Estimates, from a fitted model

The room-temperature ML-estimated Debye temperature of Dy0.06Tm0.94 is 200 K.

NiSbO is characterized by a room-temperature ML-estimated Debye temperature of 279 K.